Learned estimates of DFT results for real and hypothetical materials.

Crystal, Symmetry, System, Theory, Remark, Result
MnBi4S7, "P-3m1, No. 164", -, ML-r2SCAN+rVV10, without LO-TO splitting, highest optical phonon frequency at Γ 284 cm⁻¹
ZnPtIrZr, "I-4m2, No. 119", -, ML-DFT (r2SCAN), -, estimated energy gap 0.0 eV
LaIr2P2, I4/mmm, (103) surface, ML-DFT (r2SCAN), -, surface energy 0.8 J/m2
Sc8Sb3Te3As2, P212121, "Te and As on each other's sites, charge: 0", ML-DFT (r2SCAN), -, E_f (close antisite pair) 0.2 eV
marcasite-type NiSb2(101)/orthorhombic YAlO3(100) contact, -, -, ML-r2SCAN+rVV10 with HSE06 band edges, this method failed a lab check, n-type Schottky barrier 3.5 eV
hexagonal Mg(0001)/trigonal AlPO4(10-10) contact, -, -, ML-r2SCAN+rVV10 with HSE06 band edges, this method failed a lab check, n-type Schottky barrier 0.7 eV
Ti8B2N3, "C2/m, No. 12", "neutral V_N, N-rich limit", ML-DFT (r2SCAN), -, formation enthalpy 4.5 eV
P63/mmc Tl(10-10) on Ia-3 La2O3(110), -, -, ML-r2SCAN+rVV10 with HSE06 band edges, this method failed a lab check, n-type Schottky barrier 1.8 eV
non-crystalline Al0.66Mg0.18Si0.16O1.49, -, -, ML-DFT (r2SCAN), a learned potential made the glass, static dielectric constant 8
Ir (iridium), "Fm-3m, No. 225", dilute limit of Zn doping, ML-DFT (r2SCAN), -, ΔH_sol (elemental solute reference) -0.2 eV
In7SO20, "Cm, No. 8", -, ML-hybrid DFT (HSE06), -, estimated energy gap 1.8 eV
Ge6IrPt, "Pmma, No. 51", -, ML-DFT (r2SCAN), -, E_f -0.2 eV/atom